All values below are estimates from a machine-learned model of what the named method would give, not calculations or measurements. Some random noise has been added.

In the case of a substitutional Ba dopant paired with interstitial Mn (Ba_Ge–Mn_i) in diamond-cubic Ge, the pairing energy (neutral pair from neutral constituents, > 0 is attractive) from estimated hybrid DFT (HSE06) is about 2.6 eV.
The estimated DFT (r2SCAN) prediction for the segregation energy per atom (most stable interface position minus a position inside the semiconductor) of one N atom in an interstitial position at the interface between a-Hf₀.₉Si₀.₁O₁.₄₅N₀.₃₆ and SiGe(001) (remark: an idealized interface; a learned potential made the glass) is -1.71 eV.
Estimated DFT (r2SCAN) | the a-SiO₂/Si(001) interface with a single Zn interstitial (remark: an idealized interface; a learned potential made the glass) | segregation energy (minimum dopant energy over interface sites minus its energy within the semiconductor) | about -0.58 eV
Estimated DFT (r2SCAN) | Nb at an interstitial site at the interface that Si(001) forms with ZrAg (remark: an idealized interface) | dopant segregation energy (best interface site relative to the semiconductor interior, negative if the interface is preferred) | -2.55 eV
The estimated r2SCAN+rVV10 result for the work of separation of the Sb(0001)-on-TaSi₂(101̄1) interface carrying S at a coverage of 1/2 ML (remark: this method has passed no lab check, and failed one on pairs that react) is 0.8 J m-2.
The predicted relaxed work of separation (impurity left on the energetically preferred surface) for an overlayer of Cd(0001) on Al-terminated Ti₂AlN(0001) with B at a coverage of 1/4 ML at the buried interface (remark: this method has passed no lab check, and failed one on pairs that react), using estimated r2SCAN+rVV10, is 0.91 J m-2.
Estimated DFT (r2SCAN) work of separation (relaxed, with the impurity staying on whichever surface gives the lower energy) for HfSi(210) covered first with O at an areal density of 10.4 nm^-2 and then with Nb(110) (remark: not checked against measurements): about 1.6 J m-2.
The short answer is that the estimated hybrid DFT (HSE06) total binding energy for a vacancy with one Be and three Ga on neighbouring lattice sites in diamond-cubic Ge (remark: all defects neutral) is 2.44 eV.
Next is an interstitial Nb atom at the interface of Si(111) with an overlayer of Gd₅Si₃ (remark: an idealized interface), where estimated DFT (r2SCAN) puts the dopant segregation energy (positive if the dopant prefers the semiconductor interior to every interface site) at -1.8 eV.
For a system consisting of interstitial Al next to interstitial N in diamond cubic Si (Fd-3m), the estimated hybrid DFT (HSE06) binding energy (positive if they attract) (between neutral defects) is about 3.01 eV.
